# Properties predicted by machine learning

According to ML-r²SCAN, NaAlVO$_4$F (C2/c, No. 15) (remark: without LO-TO splitting) has a highest phonon wavenumber at q = 0 (without LO–TO splitting) of 967 1/cm. According to ML-r²SCAN, La$_3$HgSbSe$_7$ (C2, No. 5) (remark: without LO-TO splitting) has a highest phonon wavenumber at q = 0 (without LO–TO splitting) of 217 1/cm. At the ML-r2SCAN+U+rVV10 level, Al2(C2O4)(HNbO4)2·2H2O (P-1, No. 2) (remark: without LO-TO splitting) shows a highest phonon wavenumber at q = 0 (without LO–TO splitting) of 3775 1/cm. According to ML-r2SCAN+rVV10, P$_4$SnS$_7$ (P$\bar{3}$m1, No. 164) (remark: without LO-TO splitting) has a highest phonon wavenumber at q = 0 (without LO–TO splitting) of 443 1/cm.